Surrogate-model predictions

Crystal & Theory & Remark & Interfacial work of separation [J/m^2] \\
\hline
MgCu$_{2}$(100) with a Mo$_{2}$C(111) overlayer & ML-predicted r2SCAN+rVV10 & - & 3.51 \\
SrSb$_{2}$O$_{6}$(11-20) with an YAg(110) overlayer & ML-predicted r2SCAN+rVV10 & this method failed a lab check: work of separation & 4 \\
RbYS$_{2}$(10-14) with a MnPt(110) overlayer & ML-predicted r2SCAN+rVV10 & this method failed a lab check: work of separation & 1.17 \\
I-43d Y2C3(100) on Cmcm ZrGe2(010) & ML-predicted r2SCAN+rVV10 & - & 2.26 \\
ZnO(11-20) with an Au(111) overlayer & ML-predicted r2SCAN+rVV10 & this method failed a lab check: work of separation & 1.12 \\
ferroelectric orthorhombic HfO$_{2}$(100) with a Mo$_{3}$Ga(100) overlayer & ML-predicted r2SCAN+rVV10 & this method failed a lab check: work of separation & 2.07 \\
Mg$_{2}$NF(001) with a Ba$_{2}$CaWO$_{6}$(001) overlayer & ML-predicted r2SCAN+rVV10 & - & 2.21 \\
MgSb$_{2}$O$_{6}$(001) with a RuGe(100) overlayer & ML-predicted r2SCAN+rVV10 & - & 2.76 \\
NbIr$_{3}$(110) with a LaMg(100) overlayer & ML-predicted r2SCAN+rVV10 & - & 4.17 \\
HfMo$_{2}$(111) with a CoPt(101) overlayer & ML-predicted r2SCAN+rVV10 & - & 5.02 \\
Fm-3m SrO(100) on P21/m HfSe3(001) & ML-predicted r2SCAN+rVV10 & - & 0.42 \\
MgF$_{2}$(110) with an AuZn(110) overlayer & ML-predicted r2SCAN+rVV10 & this method failed a lab check: work of separation & 0.46 \\